Estimates from a network trained on simulations for materials that may not exist (not simulated directly)

We ran ML-r²SCAN shifted to the HSE06 gap on TlMnP$_{3}$O$_{9}$ [Pbcm, orthorhombic] and found that its Abbe number is 54.2.
When Li$_{2}$YSbS$_{6}$ [R$\bar{3}$, rhombohedral] is calculated with ML-r²SCAN shifted to the HSE06 gap, the Abbe number is 6.5.
When FeCo$_{2}$Pb$_{3}$F$_{12}$ [P2$_{1}$, monoclinic] is calculated with ML-r²SCAN+U+rVV10 shifted to the HSE06 gap, the Abbe number is 42.9.
When FrRb$_{4}$Br$_{5}$ [Immm, orthorhombic] is calculated with ML-r²SCAN+rVV10 shifted to the HSE06 gap, the Abbe number is 39.1.
When Na$_{4}$GeSi$_{2}$Se$_{6}$ [P2, monoclinic] is calculated with ML-r²SCAN+rVV10 shifted to the HSE06 gap, the Abbe number is 8.7.
When Rb$_{3}$Sr$_{2}$NpO$_{6}$ [C2/m, monoclinic] is calculated with ML-r²SCAN shifted to the HSE06 gap, the Abbe number is 37.4.
We ran ML-r²SCAN+rVV10 shifted to the HSE06 gap on SbOF$_{3}$ [Aem2, orthorhombic] and found that its Abbe number is 40.9.
We ran ML-r²SCAN+rVV10 shifted to the HSE06 gap on K$_{6}$Sc$_{3}$Pb$_{3}$ICl$_{20}$ [Cm, monoclinic] and found that its Abbe number is 24.7.
When Ac2GeO5 [C2/c] is calculated with ML-r²SCAN shifted to the HSE06 gap, the Abbe number is 46.8.
When Rb2UI4F2 [C2/m, monoclinic] is calculated with ML-r²SCAN+U shifted to the HSE06 gap, the Abbe number is 21.9.
We ran ML-r²SCAN+U shifted to the HSE06 gap on NaCaBeCrSi$_{4}$O$_{12}$ [C2, monoclinic] and found that its Abbe number is 63.
We ran ML-r²SCAN+rVV10 shifted to the HSE06 gap on Ba4Po3S [Pmmm] and found that its Abbe number is 7.1.
When Sr$_{2}$InTaO$_{6}$ [Fm$\bar{3}$m, cubic] is calculated with ML-r²SCAN shifted to the HSE06 gap, the Abbe number is 40.8.
When Ba$_{4}$PbZr$_{3}$O$_{12}$ [Im$\bar{3}$m, cubic] is calculated with ML-r²SCAN shifted to the HSE06 gap, the Abbe number is 30.2.
We ran ML-r²SCAN+U shifted to the HSE06 gap on BeZnF$_{4}$ [I4/mcm, tetragonal] and found that its Abbe number is 111.
We ran ML-r²SCAN shifted to the HSE06 gap on Y$_{3}$Si$_{6}$N$_{11}$ [P4bm, tetragonal] and found that its Abbe number is 32.4.